Surrogate-model predictions

ML-estimated DFT-r2SCAN gives sulfur interstitial migration in bixbyite Y2O3 (space group Ia-3, no. 206) (charge state 0) a migration barrier of 1.26 eV.
estimated DFT-r2SCAN gives molybdenum interstitial migration in monoclinic ZrO2 (space group P2_1/c, no. 14) (charge state +4) a migration barrier of 2.27 eV.
ML-predicted DFT-HSE06 predicts that iron interstitial migration in bulk 2H-WSe2 (space group P6_3/mmc, no. 194) (charge state +1) has a migration barrier of 0.82 eV.
surrogate DFT-r2SCAN predicts that carbon interstitial migration in MgO (charge state -2) has a migration barrier of 2.24 eV.
ML-estimated DFT-r2SCAN predicts that tungsten interstitial migration in GaP (charge state +2) has a migration barrier of 1.48 eV.
ML-DFT-HSE06 predicts that selenium interstitial migration in zircon-type ZrSiO4 (space group I4_1/amd, no. 141) (charge state +2) has a migration barrier of 1.02 eV.
ML-estimated DFT-r2SCAN predicts that iron interstitial migration in polar orthorhombic HfO2 (space group Pca2_1, no. 29) (charge state +3) has a migration barrier of 2.94 eV.
ML-DFT-r2SCAN gives iodine interstitial migration in zinc-blende ZnS (space group F-43m, no. 216) (charge state +1) a migration barrier of 0.71 eV.